Estimated by a model fitted to DFT

According to estimated r²SCAN+rVV10, P42/mnm TiO2(100) on F-43m YNiBi(100) has an ideal work of separation (W$_{sep}$) of 1.5 J/m².

According to estimated r²SCAN+rVV10, a kagome CoSn(0001)/rutile IrO$_{2}$(100) junction has an ideal work of separation (W$_{sep}$) of 3.2 J/m².